Surrogate-model predictions

crystal; space group; case; method; remark; result
wurtzite ZnO; -; complex of Ge on the Zn sublattice and a vacancy on the O sublattice at nearest-neighbour separation; ML-estimated HSE06; -; reaction energy gain for Ge_Zn(+2) + v_O(0) → Ge_Zn–v_O(+2) 0.43 eV
rock-salt MgO; -; Hf_Mg-Re_Mg complex; estimated HSE06; shallow levels aren't counted; -1/-2 thermodynamic level (from VBM) 6.53 eV
diamond-cubic Ge; Fd-3m; complex of interstitial Li and a Li interstitial; ML-predicted HSE06; -; energy released by the reaction Li_i(+1) + Li_i(+1) + 2 e⁻ → Li_i–Li_i(0) 0 eV
monoclinic HfO2; -; W on Hf's site next to W on Hf's site; ML-HSE06; -; stabilization energy of the pair in W_Hf(0) + W_Hf(0) → W_Hf–W_Hf(0) 0.17 eV
rutile SnO2; -; nearest-neighbour pair of Cd substituting for Sn and interstitial N; ML-HSE06; shallow levels aren't counted; transition level above valence band (+1/0) 1.43 eV
CdTe; F-43m; interstitial Ti diffusion, zinc-blende, charge +2; estimated r2SCAN; -; diffusion barrier 1.01 eV
hexagonal GaN; -; Sc at a Ga site beside Mo substituting for Ga; ML-estimated HSE06; -; energy gain upon Mo_Ga(+2) + Sc_Ga(0) → Mo_Ga–Sc_Ga(+2) 0.11 eV
m-ZrO2; -; Ni_Zr-O_i pair; ML-predicted HSE06; shallow levels aren't counted; location of ε(0/-1) above the valence band edge 1.7 eV
Hf0.5Zr0.5O2 in hafnia's polar orthorhombic form, with Hf and Zr in alternate (001) planes; -; 1NN complex of Mg substituting for Zr with Mg on the Hf sublattice; ML-HSE06; -; binding energy with pair and constituents neutral 1.54 eV
diamond cubic Si; Fd-3m; vacancy of Si next to interstitial Co; estimated HSE06; -; binding energy for E_F pinned at mid-gap 1.59 eV
3C-SiC; -; F atom at an interstitial site beside an In atom occupying a C site; ML-estimated HSE06; shallow levels aren't counted; +2/+1 level relative to the VBM 0.47 eV
β-Ga2O3; C2/m; Cl at an interstitial site and Sn at a site normally held by Ga side by side; ML-HSE06; -; binding energy (positive if they attract) (between neutral defects) 1.14 eV